These calculated values have been blurred a little, so none is exact.

For Ge migration by the vacancy mechanism in NiSi (Pnma, orthorhombic, on Ni's site, paired with a vacancy of Ni), the upper-bound estimate of the three-dimensional migration energy barrier expected from approximate DFT (r2SCAN) is about 2.8 eV.
In the approximate r2SCAN+rVV10 with HSE06 band edges description of monolayer PtTe₂ stacked on monolayer ZnPS₃ (remark: this method failed a lab check: barrier for holes), the valence band offset (ZnPS₃ relative to PtTe₂) is -1.92 eV.
For the trap level E_t − E_v (2+/1+) for the B–P complex (B_Si–P_Si) in hafnon (hafnium(IV) silicate), the approximate DFT (r2SCAN) value is 0.06 eV.
The predicted segregation energy relative to the bulk for As substituting for Si in plane 5 (site 1, 4 Si neighbors) at the a-Ti₀.₅₀Si₀.₅₀/Si interface, wide sample 1, using approximate HSE06+SOC, is about -0.25 eV.
For the metastable trap level E_t − E_v (2+/1+) for Te vacancy in ZnTe (F-43m) (remark: v_Te can rearrange into a lower defect), the approximate hybrid DFT (HSE06) value is 1.9 eV.
The value we adopt for the approximate DFT (r2SCAN) energy of segregation from the silicon interior to the interface of Se in place of Ge or Si at the interface of Si0.5Ge0.5 on Si(001) (1.69×10¹⁴ per cm²) (remark: the alloy is an ordered stand-in) is 0.0 eV.
